Machine-learning estimates, not calculations

| compound | symmetry | case | theory | pair binding energy at total charge +2 [eV] |
|---|---|---|---|---|
| monoclinic HfO2 | P21/c | interstitial N atom next to B substituting for Hf | ML-HSE06 | 3.41 |